Machine-learning estimates, not calculations

## film of tetragonal Ag₂BaGeS₄(001) on P-AuBr(001)
estimated r2SCAN+rVV10 results
separation work: 0.24 J m⁻²

## film of tetragonal MnGa(001) on D019 Ti₃Al(0001)
estimated r2SCAN+rVV10 results
separation work: 3.96 J m⁻²

## Pa-3 PdAs2(100) on P4/nmm LaSF(001)
estimated r2SCAN+rVV10 results
remark: this method failed a lab check: work of separation
separation work: 0.82 J m⁻²

## film of orthorhombic HfSi(001) on rhombohedral RbTmO₂(101̄4)
estimated r2SCAN+rVV10 results
remark: this method failed a lab check: work of separation
separation work: 1.51 J m⁻²

## film of body-centered cubic Na(100) on tetragonal Ba₂SnO₄(001)
estimated r2SCAN+rVV10 results
remark: this method failed a lab check: work of separation
separation work: 0.64 J m⁻²

## film of CsCl-type TbMg(111) on trigonal HfS₂(0001)
estimated r2SCAN+rVV10 results
remark: this method failed a lab check: work of separation
separation work: 1.87 J m⁻²

## Pbam Ru5Si3(110) on Fm-3m Mg2Sn(110)
estimated r2SCAN+rVV10 results
remark: this method failed a lab check: work of separation
separation work: 2.66 J m⁻²

## V(110) coating on KBr(001) (rock salt type)
estimated r2SCAN+rVV10 results
remark: this method failed a lab check: a work of adhesion's change between two substrates
ideal work of separation (W_sep): 0.49 J m⁻²

## film of tetragonal TiSb₂(112) on hexagonal BeO(0001)A
estimated r2SCAN+rVV10 results
remark: this method failed a lab check: work of separation
separation work: 1.52 J m⁻²

## film of monoclinic NbSb₂(101̄) on tetragonal BaHI(001)
estimated r2SCAN+rVV10 results
remark: this method failed a lab check: work of separation
separation work: 0.29 J m⁻²

## film of tetragonal Zr₂Ni(101) on cubic GeTe(100)
estimated r2SCAN+rVV10 results
remark: this method failed a lab check: work of separation
separation work: 2.91 J m⁻²

## film of orthorhombic TiSi(001) on hexagonal Sr₃GaN₃(0001)
estimated r2SCAN+rVV10 results
remark: this method failed a lab check: work of separation
separation work: 2.11 J m⁻²

## P63/mmc MnAs(10-10) on R-3m Sb(0001)
estimated r2SCAN+rVV10 results
separation work: 0.59 J m⁻²

## film of L12 Ni₃Si(110) on tetragonal WSi₂(001)
estimated r2SCAN+rVV10 results
separation work: 4.87 J m⁻²

## Pm-3m LaPd3(100) on P4/nmm TaMoN(001)
estimated r2SCAN+rVV10 results
separation work: 2.24 J m⁻²

## C2/m Ni3Sn4(100) on P-421c Pd4S(110)
estimated r2SCAN+rVV10 results
separation work: 3.17 J m⁻²

## W(110) coating on CoSi(001) (FeSi type)
estimated r2SCAN+rVV10 results
remark: this method has passed no lab check, and failed one on pairs that react
ideal work of separation (W_sep): 4.79 J m⁻²

## I4/mmm ZrAl3(001) on Pa-3 ZnSe2(100)
estimated r2SCAN+rVV10 results
remark: this method failed a lab check: work of separation
separation work: 2.02 J m⁻²

## La(111) on Si-ended Mo3Si(110) (A15 structure)
estimated r2SCAN+rVV10 results
remark: this method has passed no lab check, and failed one on pairs that react
ideal work of separation (W_sep): 2.88 J m⁻²

## Ti(0001) coating on TiSi(210) (FeB type)
estimated r2SCAN+rVV10 results
remark: this method has passed no lab check, and failed one on pairs that react
ideal work of separation (W_sep): 3.84 J m⁻²

## film of trigonal Ge₂As₂Te₅(0001) on tetragonal AgYTe₂(101)
estimated r2SCAN+rVV10 results
separation work: 0.32 J m⁻²

## P63/mmc Tm(0001) on Cmcm SnSe(111)
estimated r2SCAN+rVV10 results
remark: this method failed a lab check: work of separation
separation work: 2.59 J m⁻²

## film of face-centered cubic Rh(110) on cubic Cu₃TaSe₄(100)
estimated r2SCAN+rVV10 results
remark: this method failed a lab check: work of separation
separation work: 1.87 J m⁻²

## Im-3m Na(110) on Pmmn Cu3Ge(100)
estimated r2SCAN+rVV10 results
separation work: 1.3 J m⁻²

## Pm-3m TmTl(100) on I4/mcm W2B(001)
estimated r2SCAN+rVV10 results
separation work: 3.63 J m⁻²

## film of tetragonal Zr₂Si(101) on face-centered cubic Au(100)
estimated r2SCAN+rVV10 results
separation work: 3.45 J m⁻²

## Im-3m Cr(111) on P63/mmc Sr(10-10)
estimated r2SCAN+rVV10 results
separation work: 1.95 J m⁻²

## film of M'-type GdTaO₄(001) on orthorhombic perovskite NdScO₃(100)
estimated r2SCAN+rVV10 results
separation work: 2.07 J m⁻²